Values estimated by a neural network

## amorphous SiO2/HfO2 stack with an oxide layer whose cations are 50% lithium and 50% titanium
ML-r2SCAN results
remark: a learned potential made the glass; this method failed a lab check; the HfO2 is largely crystalline
ΔVth: -0.63 V